Estimates from a network trained on simulations for materials that may not exist (not first-principles results)

Compound & Symmetry & Functional & Remark & Result \\
\hline
Ga₂Pd₅O₈ & C2/m & ML-DFT (r2SCAN) & - & wavelength (dip in reflectance) 515 nm \\
ZnAuTi₂ & P4/mmm & ML-DFT (r2SCAN) & - & Poisson ratio 0.316 \\
strontium magnesium tungstate & C2/m & ML-DFT (r2SCAN) & - & hole mass (along c) 1.76 m_e \\
SnIn₃Zn₄Ba₂ & P4̄m2 & ML-DFT (r2SCAN) & - & lowest plasma frequency 3.62 eV \\
AgLaBaS₃ & Pnma & ML-DFT (r2SCAN) & - & distance to the next valence band 0.000 eV \\
CuNi₂Se₃ & P6₃/mmc & ML-DFT (r2SCAN) & - & magnetic moment 0.000 μB per atom \\
W₄BeO₁₂ & P1 & ML-r2SCAN+U shifted to the HSE06 gap & - & direct absorption at 589 nm 18.3 per μm \\
C₉H₇ClN₂Te₄ & P2₁ & ML-r2SCAN+rVV10 & - & cohesive energy 4.65 eV/atom \\
Bi₈Ag₂Y₃Se₂O₁₂F₇ & P3 & ML-r2SCAN shifted to the HSE06 gap & - & birefringence at long wavelengths 0.064 \\
Ga3CuPt2 & Cmmm & ML-DFT (r2SCAN) & - & daylight through a 10 nm film 24.0 % \\
AlSc₃ & Pnma & ML-DFT (r2SCAN) & - & interband ε2 (0.5 eV) 55 \\
ZnPtIr₂Nb₄ & Amm2 & ML-DFT (r2SCAN) & - & permittivity at 633 nm (ε1) 2.5 \\
TaNbCAs & P63mc & ML-DFT (r2SCAN) & probably metallic, and in good metals electrons carry most of the heat & minimum lattice thermal conductivity 1.27 W/(m K) \\
InSr₄P & C2/c & ML-DFT (r2SCAN) & - & reflectance (650 nm) 39.0 % \\
K3LiSiO4 & P21/c & ML-r2SCAN+SOC & - & valence spin splitting coefficient α 0.0000 eV Å \\
NbCaSbO₆ & P312 & ML-DFT (r2SCAN) & - & electron mass (in the ab plane) 0.60 m_e \\